# Output of a DFT surrogate for real and hypothetical materials

When amorphous Zn0.6Sn0.24In0.09Ga0.07O1.32 is calculated with ML-r2SCAN+rVV10 (remark: a learned potential made the glass), the formation energy per atom is -1.68 eV/atom.